# Learned estimates of DFT results

ML-r2SCAN run on amorphous silicon strontium tantalum oxynitride (Si0.71Sr0.19Ta0.1O1.519N0.227) (remark: a learned potential made the glass) finished: formation energy = -2.73 eV/atom
ML-r2SCAN run on tetragonal Se [I41/amd, no. 141], isolated Cu solute atom finished: heat of solution from its element = -0.09 eV